Rough figures, taken from calculations and perturbed at random.

The approximate HSE06 with spin–orbit coupling value of the CBO (In0.25Ga0.75As0.3125Sb0.6875 − In0.1875Ga0.8125Sb) for In0.1875Ga0.8125Sb/In0.25Ga0.75As0.3125Sb0.6875 on InP0.5625Sb0.4375(001) is -0.2 eV.
For Si0.25Ge0.75/Si0.125Ge0.84375Sn0.03125 on Si0.25Ge0.75(001), the CBO (Si0.125Ge0.84375Sn0.03125 − Si0.25Ge0.75) at the approximate HSE06 with spin–orbit coupling level of theory is about -0.1 eV.
The approximate HSE06 with spin–orbit coupling CBO (In0.8125Ga0.1875As0.625Sb0.375 − Al0.25Ga0.75As0.125Sb0.875) for the Al0.25Ga0.75As0.125Sb0.875/In0.8125Ga0.1875As0.625Sb0.375 interface, coherently strained to (001)-oriented GaSb is about -0.84 eV.
Question: For the InAs/In0.5Al0.1875Ga0.3125As0.25P0.1875Sb0.5625 interface, coherently strained to (110)-oriented Al0.25Ga0.75Sb, what is the CBO (In0.5Al0.1875Ga0.3125As0.25P0.1875Sb0.5625 − InAs) in approximate HSE06 with spin–orbit coupling? Answer: about 0.55 eV.
In the case of the In0.625Ga0.375As0.125P0.875/In0.4375Al0.125Ga0.4375As0.5P0.5 interface, coherently strained to (001)-oriented GaAs, the CBO (In0.4375Al0.125Ga0.4375As0.5P0.5 − In0.625Ga0.375As0.125P0.875) from approximate HSE06 with spin–orbit coupling is about -0.22 eV.
Estimated CBO (Hg0.375Zn0.625S0.5Te0.5 − In0.4375Al0.5625As0.8125P0.1875) for In0.4375Al0.5625As0.8125P0.1875/Hg0.375Zn0.625S0.5Te0.5 on InAs0.0625P0.9375(110) (remark: this method failed a lab check: barrier for electrons) (approximate HSE06 with spin–orbit coupling): about -0.3 eV.
Approximate HSE06 with spin–orbit coupling puts the CBO (CdS0.0625Te0.9375 − Hg0.125Mg0.875Te) for the HgMgTe (12.5% Hg)/CdSTe (93.75% Te) interface, coherently strained to (001)-oriented CdTe at -0.98 eV.
In this work, the CBO (AlSb − InAs) for InAs/AlSb on GaSb(110) at the approximate HSE06 with spin–orbit coupling level is 1.32 eV.
In this work, the CBO (In0.375Al0.25Ga0.375P − Al0.375Ga0.625As) for the AlGaAs (37.5% Al)/In0.375Al0.25Ga0.375P interface, coherently strained to (001)-oriented GaAs at the approximate HSE06 with spin–orbit coupling level is about -0.11 eV.
We report the approximate HSE06 with spin–orbit coupling CBO (In0.75Al0.25P − In0.1875Al0.8125P) for the InAlP (18.75% In)/InAlP (75% In) interface, coherently strained to (001)-oriented GaAs as about 0.47 eV.
Applied to Ge/Si0.875Sn0.125 on Ge(001), approximate HSE06 with spin–orbit coupling gives the CBO (Si0.875Sn0.125 − Ge) as -0.4 eV.
For the In0.8125Al0.1875As0.5625P0.4375/InGaP (93.75% In) interface, coherently strained to (110)-oriented In0.9375Ga0.0625P, we find the approximate HSE06 with spin–orbit coupling CBO (In0.9375Ga0.0625P − In0.8125Al0.1875As0.5625P0.4375) to be about -0.15 eV.
With approximate HSE06 with spin–orbit coupling, the CBO (Hg0.5625Mg0.4375Te − CdSe0.25Te0.75) for the CdSeTe (75% Te)/HgMgTe (56.25% Hg) interface, coherently strained to (001)-oriented CdSe0.25Te0.75 is 0.07 eV.
For reference, the approximate HSE06 with spin–orbit coupling CBO (In0.875Al0.125As0.5P0.5 − InP) for InP/In0.875Al0.125As0.5P0.5 on InP(001) is about 0.13 eV.
Within the approximate HSE06 with spin–orbit coupling approximation, the CBO (GaN − Al0.3125Ga0.6875N) for the AlGaN (31.25% Al)/GaN interface, coherently strained to (0001)-oriented In0.3125Al0.6875N takes the value about -0.2 eV.
